MgZn$_2$Sn (P4/mmm) by ML-r2SCAN => percentage of solar radiation absorbed by an opaque slab 19.0 %
Ca4AlIn8Ru4 (Im-3m) by ML-r2SCAN => ε″ (interband, 1.25 eV) 19.3
Ce$_4$Y$_2$SbSe (P2/m) by ML-r²SCAN+rVV10 => DOS(E$_F$) (with SOC) 1.09 per eV per atom
Ca2YRuO6 (Fm-3m) by ML-r2SCAN => energy separation to the next valence band of the same spin 0.283 eV